{"compound": "CuGaSe2(110) covered by NbSe2(0001)", "method": "ML-r²SCAN+rVV10", "interfacial dipole shift [eV]": 0.69}
{"compound": "Ag3Sn(001) covered by Rh2P(110)", "method": "ML-r²SCAN+rVV10", "minimum interfacial distance [Å]": 2.60}